Estimated by a model fitted to DFT

Within estimated hybrid DFT (HSE06), the Mo–vacancy complex (Mo_Ga–V_O) in beta-gallium oxide in C2/m, monoclinic is found to have a binding energy Eb (positive = bound) for Mo_Ga^+2 + V_O^+2 → (Mo_Ga–V_O)^+4 of -1.22 eV.
Within ML-estimated hybrid DFT (HSE06), the S–Sc complex (S_O–Sc_Sn) in rutile tin dioxide is found to have a binding energy Eb (positive = bound) for EF at the VBM of 2.28 eV.
Within ML-estimated hybrid DFT (HSE06), the W–vacancy complex (W_Al–V_Al) in α-alumina in R-3c, rhombohedral is found to have a binding energy Eb (positive = bound) for neutral defects of 10.15 eV.
The Cl–Be complex (Cl_O–Be_i) in α-quartz germanium dioxide in P3121, trigonal was studied in ML-estimated hybrid DFT (HSE06), where its binding energy Eb (positive = bound) for Cl_O^+1 + Be_i^+2 → (Cl_O–Be_i)^+3 equals -1.22 eV.
The Fe–Mg complex (Fe_Zr–Mg_Hf) in ordered Hf0.5Zr0.5O2 in Pc, monoclinic (an ordered alloy) was studied in ML-estimated hybrid DFT (HSE06), where its binding energy Eb (positive = bound) for neutral defects equals 0.79 eV.
Y on Hf's site next to interstitial N in monoclinic HfO2 in P21/c was studied in ML-estimated hybrid DFT (HSE06), where its binding energy Eb (positive = bound) for Y_Hf^-1 + N_i^+2 → (Y_Hf–N_i)^+1 equals 0.77 eV.
The Ga–Ge complex (Ga_C–Ge_Si) in 4H-silicon carbide was studied in surrogate hybrid DFT (HSE06), where its binding energy Eb (positive = bound) for Ga_C^+2 + Ge_Si^0 → (Ga_C–Ge_Si)^+2 equals 0.12 eV.
The Ti–C complex (Ti_Si–C_i) in beta-silicon nitride in P63/m, hexagonal was studied in ML-predicted hybrid DFT (HSE06), where its binding energy Eb (positive = bound) for Ti_Si^-1 + C_i^-1 → (Ti_Si–C_i)^-2 equals 1.1 eV.
Within ML-estimated hybrid DFT (HSE06), the C–Nb complex (C_W–Nb_W) in 2H-tungsten diselenide in P63/mmc, hexagonal is found to have a binding energy Eb (positive = bound) for C_W^-1 + Nb_W^-1 → (C_W–Nb_W)^-2 of -0.26 eV.
The Ag–vacancy complex (Ag_Si–V_Si) in sinoite (disilicon dinitride oxide) was studied in estimated hybrid DFT (HSE06), where its binding energy Eb (positive = bound) for Ag_Si^-2 + V_Si^0 → (Ag_Si–V_Si)^-2 equals 2.08 eV.
The Be–S complex (Be_Ge–S_Ge) in germanium was studied in estimated hybrid DFT (HSE06), where its binding energy Eb (positive = bound) for neutral defects equals 2.16 eV.
The N–Cu complex (N_P–Cu_i) in indium phosphide was studied in ML-predicted hybrid DFT (HSE06), where its binding energy Eb (positive = bound) for N_P^0 + Cu_i^+1 → (N_P–Cu_i)^+1 equals 0.12 eV.
The Mg–S complex (Mg_Zr–S_O) in monoclinic zirconia was studied in surrogate hybrid DFT (HSE06), where its binding energy Eb (positive = bound) for neutral defects equals 3.1 eV.
The Sc–K complex (Sc_La–K_i) in hexagonal lanthanum oxide was studied in surrogate hybrid DFT (HSE06), where its binding energy Eb (positive = bound) for neutral defects equals 0.69 eV.
The Sc–Ni complex (Sc_Mg–Ni_i) in magnesium oxide was studied in surrogate hybrid DFT (HSE06), where its binding energy Eb (positive = bound) for neutral defects equals 0.47 eV.
The F–H complex (F_i–H_i) in silicon was studied in ML-estimated hybrid DFT (HSE06), where its binding energy Eb (positive = bound) for F_i^+1 + H_i^-1 → (F_i–H_i)^0 equals 1.57 eV.
Interstitial H complexed with interstitial vanadium in carbon in Fd-3m, cubic was studied in surrogate hybrid DFT (HSE06), where its binding energy Eb (positive = bound) for H_i^0 + vanadium_i^+1 → (H_i–vanadium_i)^+1 equals 2.91 eV.
Within ML-estimated hybrid DFT (HSE06), Li on Zn's site next to interstitial Ni in wurtzite ZnO in P63mc is found to have a binding energy Eb (positive = bound) for Li_Zn^-1 + Ni_i^+2 → (Li_Zn–Ni_i)^+1 of 1.82 eV.
Mg on Zn's site next to P on Zn's site in InGaZnO4 in P2/m (an ordered alloy) was studied in surrogate hybrid DFT (HSE06), where its binding energy Eb (positive = bound) for Mg_Zn^0 + P_Zn^+3 → (Mg_Zn–P_Zn)^+3 equals 0.08 eV.
Within ML-estimated hybrid DFT (HSE06), the B–Y complex (B_Ti–Y_Ti) in anatase titanium dioxide is found to have a binding energy Eb (positive = bound) for EF at midgap of 0.29 eV.
Within ML-estimated hybrid DFT (HSE06), Sn on Ga's site next to interstitial N in wurtzite GaN in P63mc is found to have a binding energy Eb (positive = bound) for neutral defects of 1.28 eV.
Within ML-estimated hybrid DFT (HSE06), the In–Si complex (In_Zn–Si_S) in cubic zinc sulfide is found to have a binding energy Eb (positive = bound) for EF at midgap of 1.11 eV.
The Sn–Zr complex (Sn_In–Zr_In) in CuAu-I ordered In0.5Ga0.5As (an ordered alloy) was studied in ML-estimated hybrid DFT (HSE06), where its binding energy Eb (positive = bound) for neutral defects equals -0.27 eV.
The F–I complex (F_O–I_O) in α-quartz silica was studied in surrogate hybrid DFT (HSE06), where its binding energy Eb (positive = bound) for neutral defects equals 3.49 eV.